BeHgTe2 in I-42d was studied in ML-r2SCAN+rVV10, where its modulus of rigidity equals 25.2 GPa.
the La2O3 (0001)–Sc (0001) interface was studied in ML-r2SCAN+rVV10 (remark: this method failed a lab check), where its interfacial work of separation equals 1.70 J m-2.
Within ML-r2SCAN+rVV10, MgCN2 (01-12) [R-3m] grown on CaF2 (111) [Fm-3m] (remark: this method failed a lab check) is found to have an interfacial work of separation of 0.66 J m-2.
Within ML-r2SCANh, K7AsO6 in R3 is found to have an ε∞ of 2.58.
The (11-21) surface of In3Sr3RhSb2 in P-62m was studied in an ML model of the study of adsorption in HSE06 (starting from r2SCAN's structures), where its CH3 adsorption energy (HSE06) equals 0.53 eV.
the amorphous MgZnO2/Ge7Sn interface was studied in ML-r2SCAN with hybrid band edges (remark: a learned potential made the glass; this method failed a lab check), where its barrier height for electrons going from Ge7Sn to MgZnO2 equals 1.51 eV.
the interface of β-(In0.125Ga0.875)2O3 with β-Al0.5In0.5GaO3, pseudomorphic on β-Al0.5Ga1.5O3(010) was studied in an ML model of a dielectric-dependent hybrid + spin-orbit coupling (remark: this method failed a lab check), where its barrier height for electrons going from β-In0.25Ga1.75O3 to β-Al0.5In0.5GaO3 equals 0.10 eV.
the interface of PbZr0.5Ti0.5O3 with LaIn0.25Y0.75O3, pseudomorphic on SrTiO3(001) was studied in an ML model of a dielectric-dependent hybrid + spin-orbit coupling (remark: this method failed a lab check), where its barrier height for electrons going from PbZr0.5Ti0.5O3 to LaIn0.25Y0.75O3 equals 2.45 eV.
Ag12Ga6In3Mg2 in R-3m was studied in ML-r2SCAN meta-GGA, where its E_form equals 0.00 eV per atom.
Within ML-r2SCAN+rVV10 with HSE06 band edges, Mn at the Ba position in InBiBa2Se5 in Cmc21 (remark: further charges may be stable) is found to have a (0/+1) defect level above the top of the valence band of 0.15 eV.
Within an ML model of a dielectric-dependent hybrid + spin-orbit coupling, the interface of K0.5Na0.5SbO3 with CaSnO3, pseudomorphic on La0.5Bi0.5AlO3(001) (remark: this method failed a lab check) is found to have a barrier height for holes going from K0.5Na0.5SbO3 to CaSnO3 of -0.05 eV.
ZrMo2O8 (001) [C2/c] with an Ag3AsSe3 (11-20) [R3c] overlayer was studied in ML-r2SCAN+rVV10 with HSE06 band edges, where its barrier height for holes going from Ag3AsSe3 to ZrMo2O8 equals 3.71 eV.
Within ML-r2SCAN and r2SCAN+rVV10, TlBa6F13 in Pmna is found to have an ε∞ of 2.45.
Within ML-HSE06 hybrid DFT, ScMgGdO4 in Pnma is found to have an ε∞ of 3.76.
An Ir-site vacancy in GaIrSe in P21/c was studied in ML-HSE06 hybrid DFT (remark: further charges may be stable), where its acceptor ionization energy (-1/0) equals 0.56 eV.
crystalline MoTiN2 on amorphous HfO2 was studied in ML-r2SCAN meta-GGA (remark: a learned potential made the glass), where its unrelaxed interfacial separation energy per unit area equals 1.99 J m-2.
Within ML-r2SCAN+rVV10, As2S3 in C2/m (temperature: 300) is found to have a lattice contribution to the thermal conductivity at 300 K (directional average, single isotope per element, r2SCAN + BTE) of 1.72 W/m·K.
Within ML-r2SCAN+rVV10, the SrF2 (110)–AgMg (110) interface (remark: this method failed a lab check) is found to have an interfacial work of separation of 0.63 J m-2.
the PtSi/3C-SiC (100) interface was studied in ML-r2SCAN with HSE06 band edges (remark: this method failed a lab check), where its barrier height ΦBn equals 0.60 eV.
VW2O7 in P1 was studied in ML-r2SCAN+U, where its hole effective mass equals 3.04 m_0.
Tl2B3Pb6NO14 in R-3 was studied in ML-r2SCAN+rVV10, where its predicted band-gap energy equals 2.39 eV.
BiVMn2Li7S5 in Pnma was studied in ML-r2SCAN meta-GGA, where its lattice contribution to the thermal conductivity at 300 K (directional average, single isotope per element, r2SCAN + BTE) equals 2.14 W/m·K.
a (10-1)-oriented SrP4 surface in C2/c (from the bulk band edges) was studied in ML-HSE06 hybrid DFT, where its ionization potential (IP) equals 4.24 eV.
Within ML-r2SCAN+rVV10, Nb(110) on TaN-ended TaN(11−21) (ε-TaN structure) (remark: this method failed a lab check) is found to have an interfacial work of separation of 3.78 J m-2.